Estimated by a model fitted to DFT

According to ML-predicted HSE06, a complex of the N-on-S substitution and K on the Mo sublattice at nearest-neighbour separation in 2H-MoS2 (P63/mmc) has a binding energy, neutral complex from neutral partners of 1.33 eV.